Surrogate-model predictions

crystal  functional  Gibbs energy of GB segregation [eV]
Br in Cu at 700 K  ML-r2SCAN  -1.1
tantalum containing dissolved nickel at 900 kelvin  ML-r2SCAN  -1.3
copper containing dissolved germanium at 500 kelvin  ML-r2SCAN  -0.4
Ti in Au at 550 K  ML-r2SCAN  -0.1
iridium containing dissolved lead at 600 kelvin  ML-r2SCAN  -1.3
Ir in Ni at 800 K  ML-r2SCAN  -0.2
In in Ti at 750 K  ML-r2SCAN  -0.2
copper containing dissolved scandium at 450 kelvin  ML-r2SCAN  -0.9
copper containing dissolved indium at 500 kelvin  ML-r2SCAN  -0.6
Sn in Ta at 750 K  ML-r2SCAN  -0.4
rhodium containing dissolved lead at 750 kelvin  ML-r2SCAN  -0.9
silver containing dissolved tin at 450 kelvin  ML-r2SCAN  -0.2
copper containing dissolved rhodium at 900 kelvin  ML-r2SCAN  -0.1
Au in Pt at 800 K  ML-r2SCAN  -0.1
aluminum containing dissolved indium at 500 kelvin  ML-r2SCAN  -0.5
I in Pt at 600 K  ML-r2SCAN  -1.0
aluminum containing dissolved zirconium at 850 kelvin  ML-r2SCAN  -0.4
nickel containing dissolved thallium at 800 kelvin  ML-r2SCAN  -1.0
Br in Ag at 700 K  ML-r2SCAN  -0.5
K in Ag at 800 K  ML-r2SCAN  -0.8
palladium containing dissolved rhodium at 600 kelvin  ML-r2SCAN  -0.1
platinum containing dissolved strontium at 600 kelvin  ML-r2SCAN  -1.5
S in an hcp Co matrix (T = 900 K)  ML-r2SCAN  -0.9
K in Au at 550 K  ML-r2SCAN  -1.0
Tl in Al at 650 K  ML-r2SCAN  -0.7
gold containing dissolved niobium at 600 kelvin  ML-r2SCAN  -0.2
copper containing dissolved yttrium at 600 kelvin  ML-r2SCAN  -1.4
B in an hcp Co matrix (T = 750 K)  ML-r2SCAN  -1.3
Y in Ti at 700 K  ML-r2SCAN  -0.3
tantalum containing dissolved thallium at 600 kelvin  ML-r2SCAN  -0.5
rhodium containing dissolved potassium at 500 kelvin  ML-r2SCAN  -1.7
gold containing dissolved antimony at 400 kelvin  ML-r2SCAN  -0.4